Neural-network predictions:

Calculations on a film of cubic lead titanate (100) on AlGaAs₂(112) [zincblende (110)] with ML-r2SCAN+rVV10 yield a minimum atom–atom distance between film and substrate of 1.79 Å.
Calculations on a film of NdGa₂(101̄1) on gallium arsenide (110) with ML-r2SCAN+rVV10 yield a minimum atom–atom distance between film and substrate of 2.46 Å.